These calculated values have been blurred a little, so none is exact.

The approximate HSE06 result for the [0 0 1] migration barrier of Ta diffusing interstitially in polar orthorhombic hafnium oxide (Pca2_1, net charge +5) is about 2.79 eV.
This section concerns Br diffusing interstitially in zircon-type ZrSiO4 (I4_1/amd, singly positive), whose [0 0 1] migration barrier in approximate r²SCAN is 0.5 eV.
Approximate r²SCAN [0 0 1] migration barrier for P diffusing interstitially in zircon-type hafnium silicate (I4_1/amd, singly negative): about 0.74 eV.
The [0 0 1] migration barrier for Cl diffusing interstitially in rutile titanium dioxide (P4_2/mnm, singly positive), according to approximate HSE06, is 0.91 eV.
